Predictions of a model fitted to DFT for real and hypothetical materials

crystal, space group, case, method, result
Ni₃Y₂B₆, "Cmmm, No. 65", -, ML-r2SCAN, modulus of rigidity 146 GPa
BiKP₂O₇, "Pm, No. 6", "(101) surface plane, from the bulk band edges", ML-r2SCAN, ionization energy 7.01 eV